These calculated values have been blurred a little, so none is exact

According to approximate HSE06, the interstitial He atom [0] in Al2O3 (θ-phase) has a rate-limiting migration barrier (along [0 1 0]) of 0.79 eV.

At the approximate HSE06 level, Ca occupying one Hf site next to one F atom in place of a host O atom in monoclinic HfO2 (remark: the host may rearrange around Ca_Hf(0)) shows a neutral complex dissociation energy of 5.03 eV.